Crystal & Method & Interface energy [J/m²] \\
\hline
AlP(110)–ZrPt3 interface & ML-DFT-r2SCAN & 0.80 \\
HfIr3 on InP(001) & ML-DFT-r2SCAN & 0.40 \\
AlP(001)–ScPd3 interface & ML-DFT-r2SCAN & 0.50 \\
GaAs(100)–Zr5Ge3 interface & ML-DFT-r2SCAN & 0.12 \\